Approximate values from a learned model for real and hypothetical materials

| Formula | Symmetry | System | Theory | Remark | (0/−1) charge transition level above the VBM [eV] |
|---|---|---|---|---|---|
| magnesium phosphide | Ia-3 | substitutional Li on the Mg site (Li_Mg) | ML-r²SCAN with HSE06 band edges | further charges may be stable | 0.4 |